These calculated values have been blurred a little, so none is exact

Formula	Symmetry	Case	Theory	Eb (energy released on pairing) for Sc_{Hf}⁻ + Cu_{i}³⁺ → (Sc_{Hf}-Cu_{i})²⁺ [eV]
monoclinic hafnium(IV) oxide	#14	Cu-Sc pair (Cu_{i}–Sc_{Hf})	approximate hybrid DFT (HSE06)	1.42